Q: What does ML-r2SCAN+rVV10 with HSE06 band edges give for the graphite–ML MoSSe (Se side down) interface (remark: this method failed a lab check)?
A: The ΦBn is 0.88 eV.